At the ML-hybrid DFT (HSE06) level, ordered Ga0.75In0.25P [P-43m, no. 215] shows a refractive index of 3.01.

According to ML-DFT (r2SCAN), CuNb3Mo2 [P4/mmm, no. 123] has an interband ε2 at 1.5 eV of 37.3.

At the ML-DFT (r2SCAN) level, Ba3Sr3Sb2N2 [R3, no. 146] shows a vibrational part of the static dielectric constant of 21.9.

At the ML-DFT (r2SCAN) level, YPd2SnSb [P4/nmm] shows a lowest plasmon frequency of 13.7 eV.